Estimates, from a fitted model

Columns: ML-estimated band-gap energy [electron volts]; ML-estimated formation enthalpy [eV/atom]; ML-estimated melting temperature [kelvins]
NiV0.04Ta1.96O6 = 3.57 -2.7 2080
NaYbSnS4 = 2.00 -1.3 1223
EuSb2AsCl16 = 2.50 -1.1 431
Na0.7K2.3N = 1.03 0.10 619
SrLaBS4 = 3.28 -1.8 1471
Ca2Pb0.8Sn0.2 [Pnma] = 0.45 -0.67 1467
Lu2Se1.2S1.8 = 2.75 -2.2 2001
TlKTe2 = 0.84 -0.62 840
AgAl0.06Ga0.94O2 = 2.61 -1.5 1574
Gd2MnCu2O7 = 1.41 -2.4 1713
Ba0.92Sr0.08GaSnH = 0.52 -0.53 940
K2Ga2SiSe6 = 2.74 -1.0 962
Ba1.5Sn0.5GeSe4 = 1.73 -1.2 1226
InIO = 2.59 -1.3 1173
RbCu1.2Ag1.8S2 = 1.19 -0.54 1000
Sr1.7Ca0.3MnGe2S6O = 3.15 -1.4 1239
Sr2ZnO2Co2Se2 = 1.34 -1.6 1543
Sb3O6N [Cm] = 3.04 -1.3 1132
La2.91Gd0.09CuGeSe7 = 1.94 -1.6 1444
As0.12P0.88 = 0.24 -0.04 890
Sn0.95Te0.05Cl2 = 3.45 -1.1 525
Mg2Mn0.97Fe0.03F6 = 6.99 -3.6 1353
Ga0.95In0.05N = 3.06 -0.68 2139
CuGa0.1In0.9Te2 = 1.02 -0.33 1048